Surrogate-model predictions

{"compound": "cubic lead titanate (100) on top of tetragonal lanthanum copper oxyselenide (102)", "method": "ML-estimated r2SCAN+rVV10", "work of separation [J/m²]": 1.48}
{"compound": "Fm-3m TbTe(100) on F-43m GaN(100)", "method": "ML-estimated r2SCAN+rVV10", "remark": "this method failed a lab check: work of separation", "work of separation [J/m²]": 2.81}
{"compound": "cubic chromium(100) on top of cubic ScPd3(111)", "method": "ML-estimated r2SCAN+rVV10", "work of separation [J/m²]": 2.97}
{"compound": "tetragonal magnesium bismuthate (110) on top of cubic calcium oxide (100)", "method": "ML-estimated r2SCAN+rVV10", "work of separation [J/m²]": 1.58}
{"compound": "hexagonal osmium(0001) on top of cubic HfIr3(110)", "method": "ML-estimated r2SCAN+rVV10", "work of separation [J/m²]": 5.28}
{"compound": "tetragonal ruthenium dioxide (100) on top of tetragonal Cs2HgO2(110)", "method": "ML-estimated r2SCAN+rVV10", "remark": "this method failed a lab check: work of separation", "work of separation [J/m²]": 0.55}
{"compound": "hexagonal Y5Ge3(10-10) on top of tetragonal CdZnTe2(100) [zincblende (110)]", "method": "ML-estimated r2SCAN+rVV10", "remark": "this method failed a lab check: work of separation", "work of separation [J/m²]": 1.69}
{"compound": "tetragonal ditantalum boride (001) on top of orthorhombic iron diarsenide (101)", "method": "ML-estimated r2SCAN+rVV10", "remark": "this method failed a lab check: work of separation", "work of separation [J/m²]": 4.42}
{"compound": "Pnma Ru2Si(010) on Fm-3m K2O(110)", "method": "ML-estimated r2SCAN+rVV10", "remark": "this method failed a lab check: work of separation", "work of separation [J/m²]": 1.19}
{"compound": "cubic LuPd(100) on top of cubic platinum(111)", "method": "ML-estimated r2SCAN+rVV10", "work of separation [J/m²]": 5.37}
{"compound": "orthorhombic Bi2GeO5(100) on top of orthorhombic silver(III) oxide (010)", "method": "ML-estimated r2SCAN+rVV10", "work of separation [J/m²]": 1.79}
{"compound": "tantalum monoboride (101)/CuAu(101) interface", "method": "ML-estimated r2SCAN+rVV10", "remark": "this method has passed no lab check, and failed one on pairs that react", "work of separation [J/m²]": 3.22}
{"compound": "cubic scandium dodecaboride (110) on top of orthorhombic phosphorus(010)", "method": "ML-estimated r2SCAN+rVV10", "remark": "this method failed a lab check: work of separation", "work of separation [J/m²]": 1.78}
{"compound": "cubic TiRe(100) on top of hexagonal magnesium(0001)", "method": "ML-estimated r2SCAN+rVV10", "work of separation [J/m²]": 3.27}
{"compound": "Pm-3m SrHg(110) on Pnma CsPbBr3(010)", "method": "ML-estimated r2SCAN+rVV10", "remark": "this method failed a lab check: work of separation", "work of separation [J/m²]": 1.02}
{"compound": "orthorhombic Pd2B(101) on top of orthorhombic Zr3AlN(001)", "method": "ML-estimated r2SCAN+rVV10", "work of separation [J/m²]": 3.59}
{"compound": "cubic LaRh2(110) on top of cubic Nb3Te(110)", "method": "ML-estimated r2SCAN+rVV10", "work of separation [J/m²]": 5.26}
{"compound": "cubic LuMg(110) on top of rhombohedral barium hexafluorosilicate (11-20)", "method": "ML-estimated r2SCAN+rVV10", "remark": "this method failed a lab check: work of separation", "work of separation [J/m²]": 0.71}
{"compound": "cubic LaPb3(111) on top of hexagonal ScAl3C3(0001)", "method": "ML-estimated r2SCAN+rVV10", "remark": "this method failed a lab check: work of separation", "work of separation [J/m²]": 1.64}
{"compound": "P63/mmc PdTe(0001) on F-43m GaAs(111)B", "method": "ML-estimated r2SCAN+rVV10", "remark": "this method failed a lab check: work of separation", "work of separation [J/m²]": 1.92}
{"compound": "tetragonal indium(101) on top of rhombohedral RbLuS2(0001)", "method": "ML-estimated r2SCAN+rVV10", "remark": "this method failed a lab check: work of separation", "work of separation [J/m²]": 0.26}
{"compound": "cubic tantalum nitride (100) on top of orthorhombic vanadium monoboride (111)", "method": "ML-estimated r2SCAN+rVV10", "work of separation [J/m²]": 3.2}
{"compound": "orthorhombic calcium metaniobate (100) on top of cubic rubidium telluride (111)", "method": "ML-estimated r2SCAN+rVV10", "work of separation [J/m²]": 1.02}
{"compound": "tetragonal diiron boride (001) on top of cubic lead(100)", "method": "ML-estimated r2SCAN+rVV10", "work of separation [J/m²]": 2.25}